# Learned estimates of DFT results for materials that may not exist (not simulated directly)

Crystal; Symmetry; Case; Theory; Remark; Ionization energy [eV]
triclinic NaAsO2NH; P-1; (010) slab; ML-DFT-r2SCAN; -; 6.0
cubic RuZrSe; F-43m; (110) slab; ML-DFT-r2SCAN; -; 3.7
monoclinic NTmW2O8; P2/c; (010) slab; ML-DFT-r2SCAN; 4f levels left out; 7.7
orthorhombic Co4TaSbS3O18; P212121; (001) slab; ML-r²SCAN+U; -; 7.4
monoclinic Sc2Ga3As5; C2; (30-1) slab; ML-DFT-r2SCAN; -; 5.1
monoclinic FrAsSe2; P21/c; (010) slab; ML-r²SCAN+rVV10; -; 4.3
ZnIn2S4; P-42m; (001) surface; ML-DFT-r2SCAN; -; 6.2
MgCd4Te5; R3m; (11-20) surface; ML-DFT-r2SCAN; -; 5.7